In place of calculations or measurements, all entries below give a machine-learned model's estimate of what the named method would yield. Some random noise has been added.

The separation energy per unit area (after relaxation, impurity kept on the side that minimizes the energy) that ML-estimated r²SCAN assigns to TaN (001) (rock salt structure) coated with Mo (110), with O at 11.4 atoms per nm² at the boundary (remark: not checked against measurements) is 1.47 J/m^2.
The ML-estimated r²SCAN value of the separation energy per unit area (after relaxation, impurity kept on the side that minimizes the energy) for the interface between Ag (111) and ZrO2 (001) (tetragonal zirconia structure) containing F at a dose of 9.3e14 cm^-2 (remark: not checked against measurements) is 1.2 J/m^2.
For Cr (110) on La2O3 (0001) (A-type sesquioxide type) with O impurities at 2.8e14 cm⁻² trapped beneath the film (remark: this method failed a lab check: a work of adhesion's change between two substrates), we find the ML-estimated r2SCAN+rVV10 work of adhesion (energy per area to part the interface into relaxed surfaces, leaving the impurity where the energy is lower) to be 1.9 J/m^2.
The table lists the ML-estimated HSE binding energy (neutral pair relative to its separate neutral parts, positive if bound) for 1L-MoS2 containing the Ca_Mo substitutional defect and P on the S sublattice as nearest neighbours as 0.9 eV.
Note that the ML-estimated HSE binding energy (positive if they attract) (between neutral defects) for zirconium replacing germanium adjacent to vanadium replacing silicon in zinc-blende Si₀.₅Ge₀.₅ (an ordered alloy) is about 2.1 eV.
Method: ML-estimated r2SCAN+rVV10; property: film-substrate work of separation (including relaxation, with the impurity remaining on the surface where it is more stable); structure: Ni (111) on Ta-terminated TaN (0001) (ε-TaN structure) with a sheet density of 2.9e14 S atoms per cm² trapped beneath the film (remark: this method has passed no lab check, and failed one on pairs that react); value: 3.8 J/m^2.
Property: relaxed film-substrate work of separation; system: an interface holding 2/3 ML of Cl between Ir (111) and TaN (001) (rock salt structure) (remark: not checked against measurements); ML-estimated r²SCAN value: 0.1 J/m^2.
The short answer is that the ML-estimated r²SCAN segregation energy (dopant energy at the best interface site minus that inside the semiconductor) for As substituting for Si at the buried interface of Y0.8Al0.2O1.5-covered Si (001) (remark: an idealized interface; a learned potential made the glass) is -0.1 eV.
Note that the ML-estimated r²SCAN dopant segregation energy (positive if the dopant prefers the semiconductor interior to every interface site) for the Cr3Si/Si (001) interface with one Al atom in place of a host Si atom (remark: an idealized interface) is about -1.4 eV.
Turning to a pair made of substitutional Zn on the Si site and an interstitial Zn atom in zircon (ZrSiO$_4$), the ML-estimated HSE E$_b$ for neutral defects (energy released on pairing) amounts to 6.39 eV.
Our ML-estimated HSE estimate of the interstitial trapping energy (energy before capture minus energy after, neutral charge states throughout) for the defect in germanium made by adding the Ru_i defect to the vacancy-dopant cluster Be3V is 2.1 eV.
Q: What is the ML-estimated HSE binding energy (positive if they attract) (between neutral defects) for a Sn–Zr defect pair (Sn_B–Zr_i) in h-boron nitride (P63/mmc)? A: about 3.60 eV.
Turning to a H_Te-Li_Cd pair in cadmium telluride (CdTe), the ML-estimated HSE E_b for neutral pair from neutral constituents (isolated defects minus complex) amounts to 0.7 eV.
For 1L-WS2 containing an added Pd atom on top of the layer and Br substituting for S as nearest neighbours, the ML-estimated HSE pair dissociation energy (energy needed to split the neutral pair into isolated neutral defects) is 1.8 eV.
The film-substrate work of separation (including relaxation, with the impurity remaining on the surface where it is more stable) obtained with ML-estimated r2SCAN+rVV10 for Sn (100) bonded to W2C (111) (ζ-Fe2N type) with F at a dose of 6.1e14 cm^-2 in between (remark: this method has passed no lab check, and failed one on pairs that react) is 0.47 J/m^2.
Going by ML-estimated HSE, the binding energy E_b for neutral pair from neutral constituents (positive means attraction) for a defect pair of a Fe interstitial and Al-site Co (Feᵢ–Co_Al) in AlN should be about 2.1 eV.
According to ML-estimated r²SCAN, the best-site segregation energy (interface minus semiconductor interior) for an extra Nb atom between lattice sites at the interface between Ni3Sb and Si (111) (remark: an idealized interface) equals -1.4 eV.
The total binding energy (energy released on assembling the neutral cluster from isolated neutral defects) obtained with ML-estimated HSE for a vacancy with two Be and one Bi on neighbouring lattice sites in α-Ge is 3.2 eV.
